ordered SrMg0.5Zn0.5 (#123) | ML-r2SCAN | G 15.6 GPa
BaPdS2(110) (Cmcm) on top of AlInAs2(001) (P-4m2) [zincblende (100)] | ML-r2SCAN+rVV10 with HSE06 band edges | VBO (BaPdS2 relative to AlInAs2) -0.75 eV
La2Pt2Ni (#71) | ML-r2SCAN | plasma energy ħω_p 3.66 eV
amorphous Al42Sr35Si23 oxynitride with 46% N | ML-r2SCAN (remark: a learned potential made the glass) | static k value 11.1
BeAlPSe (#160) | ML-r2SCANh | E_form -0.86 eV per atom
MnTeO3 (P21/m) | ML-r2SCAN | G 27.0 GPa
a-Si0.77B0.14Al0.05Ca0.04O0.324N1.027 | ML-r2SCAN (remark: a learned potential made the glass) | static k value 7.8
rhodium ditelluride/ML zirconium nitride chloride | ML-r2SCAN+rVV10 | work of adhesion W_adh for rigid separation 0.22 J/m²
V4SiN2 (#166) | ML-r2SCAN | predicted band gap E_g 0.00 eV
C2/m Ni3Sn4(001) on P6/mmm ScB2(10-11) | ML-r2SCAN+rVV10 (remark: this method failed a lab check) | work of separation (WoS) 2.41 J/m²
AlS1.09N0.27 deposited on gallium arsenide | ML-r2SCAN with hybrid band edges (remark: a learned potential made the glass; this method failed a lab check) | CBO (Al1S1.09N0.27 relative to GaAs) 1.56 eV
Li10Lu10O19 (#3) | ML-r2SCAN (remark: without LO-TO splitting) | maximum zone-center phonon frequency (no LO-TO splitting) 677 cm⁻¹